Task: estimate the ML-r2SCAN, quasi-harmonic to first order result for hexagonal Cr₂IrC in No. 194.
Answer: r²SCAN orientation-averaged coefficient of linear thermal expansion at 300 K 7.5 ppm/°C

Task: estimate the ML-r2SCAN result for cubic LaAuZnIn in No. 216.
Answer: αV/3 at 300 K 21.2 ppm/°C